Estimates, from a fitted model

Columns: ML-estimated work function [electron-volts]; ML-estimated bulk modulus [GPa]; ML-estimated energy of formation [eV/atom]; ML-estimated elastic modulus E [GPa]; ML-estimated thermal conductivity λ [W m⁻¹ K⁻¹]
VIn2 | 4.30 78 -0.02 114 3.4
BaGeInMgN | 3.01 58 -0.58 87 1.9
Sb$_{1.9}$P$_{0.1}$Se$_{3}$ | 5.11 29.4 -0.24 33.6 0.8
O$_{3}$Y (space group Cmcm, #63) | 5.17 125 -2.54 144 3.6
SrPt$_{2}$Sb$_{0.15}$Bi$_{1.85}$ | 3.86 87 -0.63 55 11
V$_{0.6}$Cr$_{0.4}$ | 4.50 192 -0.03 160 48
Mn$_{25}$Sn$_{21}$ | 4.20 67 -0.08 112 6.9
Mg$_{3}$B$_{2}$ | 3.58 79 -0.13 126 71
GaNbS$_{4}$ | 5.46 33.1 -0.95 50 2.3
Rb$_{0.4}$Cs$_{1.6}$Se | 2.39 14.2 -1.32 15.5 0.63
Pr$_{2}$SiTe$_{4}$ | 4.40 42.2 -1.22 54 0.73
Tb3Mo6W2 | 3.28 167 0.01 166 27
PbZn$_{3}$O | 4.38 68 -0.42 46.2 13
PdY | 3.25 92 -0.86 85 48
La0.94Sr0.06B6 | 2.74 171 -0.54 294 90
Ba$_{0.14}$Sr$_{0.86}$SnO$_{3}$ | 4.58 166 -2.61 223 3.4
Ga$_{2}$BaTe$_{4}$ | 4.81 24.1 -0.92 36.7 1.1
TbAgBaTe$_{3}$ | 4.23 37.9 -1.41 51 0.79
Ni1.69Sn0.31N2 | 5.05 188 0.07 220 18
SbTe$_{0.85}$Pd$_{0.15}$Cl | 5.24 27.7 -0.51 31.5 0.69
Ta$_{2}$SiTe$_{4}$ | 4.44 49.0 -0.47 70 1.7
Nb$_{3}$Se$_{6}$Zn | 4.80 79 -0.96 95 1.7
In$_{4}$Y | 4.02 55 -0.39 51 34
Ti$_{0.96}$Lu$_{0.04}$Te$_{2}$ | 5.23 29.4 -0.80 51 5.2
GePbS$_{2}$ | 4.67 40.8 -0.47 44.0 0.8
Fe$_{2}$RbP$_{2}$ | 1.36 49.2 -0.55 87 5.4
Cs2GeS3 | 3.89 16.1 -1.18 17.5 0.79
Zn$_{3}$In$_{16}$P$_{3}$Ir$_{4}$Se$_{11}$ | 4.53 66 -0.54 76 1.2
Be$_{2}$H$_{18}$Ce$_{3}$I$_{6.94}$Br$_{0.06}$N$_{9}$ | 4.39 19.2 -0.79 25.5 1.7
Fe$_{2}$MgCa$_{2}$K$_{2}$As$_{4}$ | 2.04 38.3 -0.76 56 2.4
Cr$_{2}$Zn$_{3}$Si$_{3}$O$_{12}$ | 5.08 181 -2.59 221 3.7
EuBr$_{6}$ | 5.55 10.7 -1.10 13.7 0.70